Estimates, from a fitted model

Columns: ML-estimated θ_D [K]; ML-estimated heat conductivity [W/(m K)]; ML-estimated formation enthalpy [eV/atom]
LaNiAs3 = 300 4.46 -0.85
Ga2Zn2La = 330 31.8 -0.51
PtZr3Si3 = 420 10.8 -1.08
Ga2CdSb = 180 16.3 -0.06
Ce2HgO5 = 300 2.96 -2.84
HgLi2I4 = 110 0.62 -0.96
TbSi2Pt2 = 250 21.2 -1.09
SnAlEu [P63/mmc] = 250 3.32 -0.62
Li0.6Sn2As1.6Te0.4 = 220 4.79 -0.29
Cd3Eu5 [I4/mcm] = 140 5.2 -0.33
V2LaYO8 = 410 5.8 -3.17
Co3Sn2Te6 [P-31c] = 200 1.41 -0.24
Zn9Mg2Sm = 350 26.0 -0.24
InTa14S2 = 250 3.38 -0.27
Ni9GdGe4 = 330 10.7 -0.42
WNi3 = 400 26.3 -0.08
Ir0.58Mn0.054Rh0.306Se2 = 230 3.23 -0.44
CeMg3Si2Ni3Ag9 = 250 20.4 -0.20
CePd2Si = 220 10.2 -0.92
Mn3Rb2As3 = 220 3.92 -0.51
PtCaP = 290 4.32 -1.17
Fe2.14Ni0.86P = 420 7.2 -0.41
Ba0.92Cu4Sb9.55Sn2.45 = 220 5.5 -0.20
Bi7Se8 = 160 0.87 -0.30